At the ML-HSE06 hybrid DFT level, PaY2Rb2Se6 in C2/m, #12 shows an estimated VBM–CBM gap of 2.2 eV.

According to ML-evGW0, Ag2Mg3Cl8 in P-1 has an estimated VBM–CBM gap of 6.4 eV.

At the ML-HSE06 hybrid DFT level, HgZn2Se2I2 in P-4m2 shows an estimated VBM–CBM gap of 2.0 eV.

According to ML-HSE06 hybrid DFT, CeLaF6 in Amm2, #38 has an estimated VBM–CBM gap of 4.8 eV.

According to ML-HSE06 hybrid DFT, Ga6RuMg2 in P-3m1, #164 has an estimated VBM–CBM gap of 0.0 eV.

According to ML-HSE06 hybrid DFT, Sn22CoSc2ZrBa6 in P-31m, #162 has an estimated VBM–CBM gap of 0.0 eV.

According to ML-HSE06 hybrid DFT, Ba3O4 in Cmcm, #63 has an estimated VBM–CBM gap of 3.5 eV.

According to ML-HSE06 hybrid DFT, ordered Ba0.5Sr3.5Cd2Sb2S3 in Pnma, #62 has an estimated VBM–CBM gap of 1.1 eV.

According to ML-HSE06 hybrid DFT, Cu2LiCs2AsF12 in P-1, #2 has an estimated VBM–CBM gap of 4.8 eV.

According to ML-HSE06 hybrid DFT, AgRb3K2SbBr9 in Cmcm, #63 has an estimated VBM–CBM gap of 2.8 eV.

At the ML-HSE06 hybrid DFT level, GdTlSe2 in R-3m, #166 shows an estimated VBM–CBM gap of 1.8 eV.

According to ML-HSE06 hybrid DFT, MgSr2AsP in Cmc21, #36 has an estimated VBM–CBM gap of 1.9 eV.

At the ML-HSE06 hybrid DFT level, EuLiBr4 in I41/a, #88 shows an estimated VBM–CBM gap of 1.1 eV.

At the ML-HSE06 hybrid DFT level, Al3InHgAs4Se in R3m, #160 shows an estimated VBM–CBM gap of 1.5 eV.

At the ML-HSE06 hybrid DFT level, CuTa2NaSb2O6 in P63/mcm, #193 shows an estimated VBM–CBM gap of 0.0 eV.

According to ML-HSE06 hybrid DFT, GaPu4Te3 in P2/c, #13 has an estimated VBM–CBM gap of 0.0 eV.

According to ML-HSE06 hybrid DFT, YTbCs2C4O12 in C2/c, #15 (remark: 4f levels left out) has an estimated VBM–CBM gap of 6.3 eV.

According to ML-HSE06 hybrid DFT, ordered Cs0.5Rb3.5ThInCl9 in P1, #1 has an estimated VBM–CBM gap of 4.3 eV.

At the ML-HSE06 hybrid DFT level, Li2Cd3S4O12 in P-1, #2 shows an estimated VBM–CBM gap of 5.0 eV.

At the ML-HSE06 with spin-orbit coupling level, SrAg2SiSe4 in I222 shows an estimated VBM–CBM gap of 0.9 eV.

At the ML-HSE06 hybrid DFT level, AlAu2Te3 in Cc, #9 shows an estimated VBM–CBM gap of 0.0 eV.

At the ML-HSE06 hybrid DFT level, KNi6O12 in I4/m shows an estimated VBM–CBM gap of 0.8 eV.

At the ML-GW (G₀W₀@HSE06) level, Cu2BeSnO3S in Cm shows an estimated VBM–CBM gap of 1.2 eV.

According to ML-HSE06 hybrid DFT, Na2NbTe3 in P21/m has an estimated VBM–CBM gap of 0.1 eV.

According to ML-DD-r²SCANH, ordered In0.5Ga0.5Te in P-3m1, #164 has an estimated VBM–CBM gap of 0.9 eV.

At the ML-HSE06 hybrid DFT level, Ba3P2S8 in Pmmm, #47 shows an estimated VBM–CBM gap of 2.9 eV.

At the ML-HSE06 hybrid DFT level, Pt3PdAg3Ni6Al in P4/mmm, #123 shows an estimated VBM–CBM gap of 0.0 eV.

At the ML-HSE06 hybrid DFT level, La2C2O in P42/mmc, #131 shows an estimated VBM–CBM gap of 0.0 eV.

According to ML-HSE06 hybrid DFT, PbBa2SiO6 in P21, #4 has an estimated VBM–CBM gap of 2.6 eV.

According to ML-DD-RSH-CAM, HfCu3O5 in P1, #1 has an estimated VBM–CBM gap of 3.2 eV.

According to ML-HSE06 hybrid DFT, V3InO9 in P-6c2, #188 has an estimated VBM–CBM gap of 4.3 eV.

At the ML-HSE06 hybrid DFT level, CuIn2MgLi2SbSe7 in P21, #4 shows an estimated VBM–CBM gap of 1.7 eV.